# Predictions of a model fitted to DFT for real and hypothetical materials

[ML-r²SCAN+rVV10] SnBeSrS4 [Pmc21, no. 26]: formation energy = -1.2 eV per atom
[ML-r²SCAN+rVV10] AuSi4Sb2 [R-3m, no. 166]: formation energy = 0.1 eV per atom
[ML-r2SCAN] amorphous As56Al44 oxynitride with 37% N (remark: a learned potential made the glass): formation energy = -1.8 eV/atom
[ML-r2SCAN] BaMo3 [P63/mmc]: bulk modulus = 67 GPa
[ML-HSE06] MgBa2H6 [P-3m1, no. 164]: electronic permittivity = 4.3
[an ML model of a learned potential] SiO2-Y2O3-MgO glass (molar ratio 68.9:11.1:20): density = 3.0 g/cm³
[ML-r²SCAN+rVV10 with HSE06 band edges] monolayer α-In2Se3 (tetrahedral In down) on Ta2Se (remark: this method failed a lab check): electron barrier = 0.1 eV
[ML-HSE06] Ga2Ca3N4 [C2/m, no. 12]: predicted band gap = 2.0 eV
[ML-r²SCAN+rVV10] Se32Sb30In24As14 glass (remark: a learned potential made the glass): density = 5.8 g/cm³
[ML-r2SCAN] VRu4Ga3 [P6/m]: plasma frequency = 3.5 eV
[ML-r2SCAN] largely disordered VIr gate electrode on a-Al2O3 (remark: a learned potential made the glass; this method failed a lab check): effective work function = 4.5 eV
[ML-r2SCAN] ZrO2-TiO2-SiO2-HfO2 glass (29 mol% TiO2, 8 mol% SiO2 and 7 mol% HfO2, balance ZrO2) (remark: a learned potential made the glass): static dielectric constant = 22
[ML-r²SCAN with HSE06's shift] Se92Ti8 glass (remark: a learned potential made the glass; this method failed a lab check): predicted Tauc gap = 1.4 eV
[ML-r²SCAN+rVV10] BiAuPd2 [Pmma, no. 51]: plasma frequency = 4.6 eV
[ML-r²SCAN and PBEsol+U] Sc4Ga2Mo9O36 [P212121]: electronic permittivity = 3.5
[ML-r2SCAN] Ni3BaSe4 [Pc, no. 7], (0 1 0) slab: surface energy = 0.5 J/m²
[ML-r²SCAN with HSE06 band edges] GaInMgO4 [R3m, no. 160], Ag at an interstitial site, at the allowed chemical potentials that minimize its formation energy (remark: further charges may be stable): formation energy with Fermi level in mid gap = 3.1 eV
[ML-r²SCAN with HSE06 band edges] film of YCo3 on diamond (110) (remark: this method failed a lab check): electron barrier = 4.1 eV
[ML-r²SCAN+rVV10] ordered Hg0.5Zn0.5Cl2 [R-3m, no. 166]: predicted band gap = 3.0 eV
[ML-r²SCAN with HSE06 band edges] film of NbCr2 on Si (111) (remark: this method failed a lab check): electron barrier = 0.4 eV
[ML-r2SCAN] Ba2In7Si [P-4m2], (112) surface: work function = 3.6 eV
[ML-HSE06] BeZn2O3 [Imm2, no. 44], In on the Zn site (remark: further charges may be stable): transition level above valence band (+1/0) = 3.5 eV
[ML-r2SCAN] amorphous Fe48Co31B21 (remark: a learned potential made the glass; the modulus is about 15% above a fully relaxed glass's): Young's modulus = 181 GPa
[ML-r²SCAN+rVV10] PuNpO4 [R-3m, no. 166]: hole mass = 5 m_e
[ML-HSEsol] LaCa3Sb3 [P213, no. 198]: static dielectric constant = 23
[an ML model of a learned potential] Se40Sb32Ge16Ga12 glass: density = 5.2 g/cm³
[ML-r²SCAN+rVV10 with HSE06 band edges] Ni (001) coating on BAs (110) (zinc blende type): electron barrier = 1.5 eV
[ML-r²SCAN, quasi-harmonic to first order] TlCdPd2 [Fm-3m, no. 225]: mean linear thermal expansion at 300 K by r2SCAN = 22 10⁻⁶/K
[an ML model of the study of adsorption in HSE06 (starting from r²SCAN's structures)] AgPt2Ti [Pmmn, no. 59], (0 0 1) slab: adsorption energy of CO by HSE06 = -0.8 eV
[ML-r²SCAN+rVV10 with HSE06 band edges] cubic SrHg (110) contact on trigonal ZrS2 (0001) (remark: this method failed a lab check): electron barrier = 0.2 eV
[ML-RPBE] Mo2BiNa2AsS2O16 [P21, no. 4], (1 0 -1) slab: adsorption energy of O by RPBE = 2.8 eV
[ML-r²SCAN+rVV10] P63/mmc Ti2AlC(0001) on F-43m GaAs(110) (remark: this method failed a lab check): work of separation = 3.1 J/m²